Estimates, from a fitted model

# ML-estimated highest Γ-point phonon frequency [cm⁻¹]; ML-estimated compression modulus [GPa]; ML-estimated enthalpy of formation [eV per atom]; ML-estimated Debye temperature [kelvin]; ML-estimated volume per atom [Å³]
W0.7Te0.3O3 is 1003 76 -1.83 406 12.61
As3 Dy1 La1 Li3 is 350 58 -1.20 324 20.5
EuFeS$_{0.6}$O$_{2.4}$ is 605 126 -2.38 370 13.26
As9 Ba9 Li1 Ti2 is 342 37.0 -1.23 203 31.6
RbFeAs is 289 28.3 -0.38 202 25.9
LaGa3B4O12 is 1346 165 -2.71 544 9.90
As2 Cd1 Na4 is 265 24.6 -0.48 233 27.7
LiBr$_{0.9}$Cl$_{0.1}$ is 202 27.3 -1.84 267 20.7
NaFe3Ni4F15 is 560 92 -2.45 431 11.70
Cl5 Eu2 La4 is 191 37.6 -2.07 196 29.9
Ga2NiSe4 is 309 39.1 -0.66 215 22.4
B3 Rh4 Tm4 is 610 144 -0.80 266 16.11
C2 K1 Pt1 Rb1 is 1809 36.7 -0.14 211 25.1
Cl6 Pb4 Se1 is 219 30.8 -1.09 149 27.1
Rb4AlSn2Br15 is 314 11.2 -1.41 120 34.9
InAs$_{0.43}$P$_{0.57}$ is 319 63 -0.34 271 26.4